Surrogate-model predictions

TaGe2(10-11)/Ir3Si(110) by ML-estimated r²SCAN+rVV10 => work of separation 4.54 J/m2
Al(110)/LaLuO3(100) by ML-estimated r²SCAN+rVV10 (remark: this method failed a lab check: work of separation) => work of separation 1.67 J/m2
Ag3PS4(010)/AcOBr(001) by ML-estimated r²SCAN+rVV10 => work of separation 0.24 J/m2
NaCl(100)/LaSF(001) by ML-estimated r²SCAN+rVV10 => work of separation 0.7 J/m2
TaB(001)/ThSe(100) by ML-estimated r²SCAN+rVV10 => work of separation 2.83 J/m2
HfH2(101)/TiAl(001) by ML-estimated r²SCAN+rVV10 => work of separation 3.65 J/m2
Zr3AlN(021)/Ti2C(100) by ML-estimated r²SCAN+rVV10 => work of separation 3.45 J/m2
LaPt2(111)/Ba2MgWO6(111) by ML-estimated r²SCAN+rVV10 (remark: this method failed a lab check: work of separation) => work of separation 2.72 J/m2
Nb3Ge(110)/MnPd(110) by ML-estimated r²SCAN+rVV10 => work of separation 3.51 J/m2
YFeO3(100)/CsAuCl3(112) by ML-estimated r²SCAN+rVV10 => work of separation 0.67 J/m2
Pd3Sn(100)/VH2(110) by ML-estimated r²SCAN+rVV10 => work of separation 3.27 J/m2
VIr3(110)/Sr3Ti2O7(001) by ML-estimated r²SCAN+rVV10 (remark: this method failed a lab check: work of separation) => work of separation 1.43 J/m2
Ag3Sn(100)/AlP(110) by ML-estimated r²SCAN+rVV10 (remark: this method failed a lab check: work of separation) => work of separation 0.88 J/m2
PdCoO2(0001)/BeO(11-20) by ML-estimated r²SCAN+rVV10 (remark: this method failed a lab check: work of separation) => work of separation 1.68 J/m2
NdScO3(001)/CaCd2As2(0001) by ML-estimated r²SCAN+rVV10 => work of separation 0.79 J/m2
P-62m Pd2Ge(10-10) on Imm2 Cu2GeTe3(121) by ML-estimated r²SCAN+rVV10 => work of separation 1.57 J/m2
Nb3Sn(100)/HoHg(110) by ML-estimated r²SCAN+rVV10 => work of separation 2.83 J/m2
Pt2Te3(0001)/Sc5Si3(0001) by ML-estimated r²SCAN+rVV10 => work of separation 1.71 J/m2
Pb(001)/MoO2(010) interface by ML-estimated r²SCAN+rVV10 (remark: this method has passed no lab check, and failed one on pairs that react) => work of separation 0.63 J/m2
NiSb(0001)/NdSF(001) by ML-estimated r²SCAN+rVV10 (remark: this method failed a lab check: work of separation) => work of separation 1.64 J/m2
Cu(111)/Be(0001) by ML-estimated r²SCAN+rVV10 => work of separation 3.47 J/m2
P42/mnm TiO2(110) on Pm-3m CsAu(110) by ML-estimated r²SCAN+rVV10 => work of separation 0.46 J/m2
Ag2ZnSiS4(010)/BaCu2O2(112) by ML-estimated r²SCAN+rVV10 => work of separation 1.01 J/m2
rock-salt NbN(100)/WP2(021) by ML-estimated r²SCAN+rVV10 => work of separation 1.85 J/m2
I4/m Zr5Te4(100) on Im-3m W(111) by ML-estimated r²SCAN+rVV10 => work of separation 2.5 J/m2
Pd7Se4(110)/Cu3Al(001) by ML-estimated r²SCAN+rVV10 => work of separation 2.53 J/m2
V2B3(010)/LaPd3(100) by ML-estimated r²SCAN+rVV10 => work of separation 4.93 J/m2
SnO(001)/WO3(001) by ML-estimated r²SCAN+rVV10 => work of separation 0.56 J/m2
Pnma CaZrO3(001) on F-43m InP(110) by ML-estimated r²SCAN+rVV10 => work of separation 1.32 J/m2
KYS2(10-14)/ZnPdF6(01-12) by ML-estimated r²SCAN+rVV10 => work of separation 0.92 J/m2
NiSi(001)/LaZn(100) by ML-estimated r²SCAN+rVV10 => work of separation 2.97 J/m2
RhTe(10-11)/NiSb(0001) by ML-estimated r²SCAN+rVV10 => work of separation 2.65 J/m2